Learned estimates of DFT results for real and hypothetical materials

Calculations on Sr3GdSb3 (Cc) with ML-r²SCAN+rVV10 yield a volume of 34 Å³ per atom.
Calculations on Ba2Te6Rh5Au3 (Cmcm) with ML-r²SCAN yield a volume of 24 Å³ per atom.
With ML-HSE, we obtain for BaSn2Tc3O9 (I4/mmm) a volume of 13 Å³ per atom.
With ML-r²SCAN, we obtain for BaCeS3 (Imma) a volume of 28 Å³ per atom.
With ML-r²SCAN+rVV10, we obtain for BaPd3Sn (I4mm) a volume of 23 Å³ per atom.
With ML-r²SCAN+rVV10, we obtain for RbMnZrSe3 (Cmcm) a volume of 26 Å³ per atom.
Calculations on Zn2Ga2O5 (I2_12_12_1) with ML-r²SCAN yield a volume of 11 Å³ per atom.
With ML-r²SCAN, we obtain for Mo5S4Fe (P4/mmm) a volume of 16 Å³ per atom.
With ML-r²SCAN, we obtain for HfZr3Be3CuC6 (P6_3/mmc) a volume of 11 Å³ per atom.
Calculations on Sc6Ga2SbRh3 (P-62m) with ML-r²SCAN yield a volume of 19 Å³ per atom.
With ML-r²SCAN, we obtain for Pt15HfSe16 (Fmm2) a volume of 22 Å³ per atom.
Calculations on CaMg2Cu2 (P2_1/m) with ML-r²SCAN yield a volume of 20 Å³ per atom.
With ML-r²SCAN, we obtain for Ca10Ti6Ag6Pd3F4 (I4/mmm) a volume of 20 Å³ per atom.
With ML-r²SCAN, we obtain for CoFe5N4 (P321) a volume of 10.0 Å³ per atom.
Calculations on La5NSe4 (C2/m) with ML-r²SCAN yield a volume of 26 Å³ per atom.
Calculations on Pd2Ge3Al2 (Ibam) with ML-r²SCAN yield a volume of 17 Å³ per atom.